Estimated by a model fitted to DFT

Crystal, Theory, Work of separation (WoS) [J/m2]
hexagonal FeSn(20-21) on a tetragonal ZrS(001) substrate, ML-r2SCAN+rVV10, 0.78
cubic C(100) on a rhombohedral AlF3(01-12) substrate, ML-r2SCAN+rVV10, 0.43